Q: What does ML-r2SCAN meta-GGA give for NiRuGe2 (Cmcm)?
A: The bulk modulus is 182 GPa.

Q: What does ML-HSE06 hybrid DFT give for Gd7W12MoO48 (P1)?
A: The predicted band gap is 3.18 eV.

Q: What does ML-r2SCAN meta-GGA give for a (010) slab of Na4ScF7 (P-1)?
A: The ionization energy is 7.60 eV.

Q: What does ML-r2SCAN meta-GGA give for TiNi2Ga on ZnSe(001)?
A: The interface energy is 0.51 J/m².

Q: What does ML-r2SCAN+U give for FeIO4 (P-42_1m)?
A: The formation energy is -0.92 eV per atom.

Q: What does ML-r2SCAN meta-GGA give for SrZnHf2N4 (Cmcm) (remark: without LO-TO splitting)?
A: The highest zone-center phonon is 776 cm⁻¹.

Q: What does ML-r2SCAN+rVV10 give for hexagonal MoSe2(0001)/spinel ZnCr2O4(100) (remark: this method failed a lab check)?
A: The work of separation is 0.43 J/m².

Q: What does an ML model of the study of adsorption in HSE06 (starting from r2SCAN's structures) give for the (0001) surface of Ag2Te3 (R-3m)?
A: The adsorption energy of H by HSE06 is 0.32 eV.

Q: What does ML-r2SCAN meta-GGA give for Hf2ZrNiV3As4 (Pm)?
A: The bulk modulus is 149 GPa.

Task: estimate the ML-HSE06 with spin–orbit coupling result for In0.5Ga0.5As0.9375Sb0.0625/In0.6875Al0.3125P on Ge(110) (remark: this method failed a lab check).
Answer: electron barrier from the first layer into the second 0.52 eV

Q: What does ML-r2SCAN with HSE06 band edges give for O replacing H in Y2NH3 (I-42d) (in the growth that favours it most) (remark: further charges may be stable)?
A: The formation energy with Fermi level in mid gap is 0.30 eV.

Q: What does ML-r2SCAN meta-GGA give for Ca3Zr6InSnRh2 (P6_3mc)?
A: The plasma frequency is 1.98 eV.

Q: What does ML-r2SCAN+rVV10 give for Na2Mg2Si2O7 (Ama2)?
A: The formation energy is -2.87 eV per atom.

Q: What does ML-DFT (PBEsol) give for the (112) surface of Dy3AlSi5 (C2)?
A: The work function is 3.99 eV.

Task: estimate the ML-r2SCAN with HSE06 band edges result for a V2AlC contact on AlGaAs2(110) (remark: this method failed a lab check).
Answer: electron barrier 0.62 eV

Task: estimate the ML-r2SCAN meta-GGA result for Sr7BaPt2O12 (R32) (remark: without LO-TO splitting).
Answer: highest zone-center phonon 571 cm⁻¹